Surrogate-model predictions for known or invented materials (not first-principles results):

Ba2CuP2 (space group P1, triclinic); ML-HSE; reflectance in the transparent region below the gap 0.266
SrU2MnO8 (space group P1, triclinic); ML-r2SCAN+U and HSE06; reflectance in the transparent region below the gap 0.130
K2Sr2AcLaTe4Se2 (space group I-4, tetragonal); ML-r2SCAN and r2SCAN+rVV10; reflectance in the transparent region below the gap 0.163
Sr4Ta4MoCO18 (space group P63/mmc); ML-r2SCAN+U and HSE06; reflectance in the transparent region below the gap 0.102
AgInTeS (space group Cc, monoclinic); ML-r2SCAN and r2SCAN+rVV10; reflectance in the transparent region below the gap 0.236
Ga3SiSbTe2 (space group Immm, orthorhombic); ML-r2SCAN and r2SCAN+rVV10; reflectance in the transparent region below the gap 0.333
SrCaHgS3 (space group Cmcm, orthorhombic); ML-HSE; reflectance in the transparent region below the gap 0.154
NaNiSiO3(OH) (space group P2_12_12_1, orthorhombic); ML-r²SCAN; reflectance in the transparent region below the gap 0.077
KLaSe2 (space group R-3m); ML-r2SCAN and r2SCAN+rVV10; reflectance in the transparent region below the gap 0.141
Lu2Pb2O7 (space group Cm, monoclinic); ML-HSE; reflectance in the transparent region below the gap 0.136
RaScAgTe3 (space group Cmcm, orthorhombic); ML-HSE; reflectance in the transparent region below the gap 0.238
Tl2ZnSnTe4 (space group I-42m, tetragonal); ML-r2SCAN+rVV10 and PBEsol+U; reflectance in the transparent region below the gap 0.339
Ra2AlSnGe2S12 (space group P1, triclinic); ML-r2SCAN and r2SCAN+rVV10; reflectance in the transparent region below the gap 0.159
Sc3BiTe2Se4 (space group P-1, triclinic); ML-r2SCAN and r2SCAN+rVV10; reflectance in the transparent region below the gap 0.292
YW2MnO9 (space group P31m, trigonal); ML-r²SCAN; reflectance in the transparent region below the gap 0.111
Ba10H5Pt4O15 (space group P1); ML-HSE; reflectance in the transparent region below the gap 0.122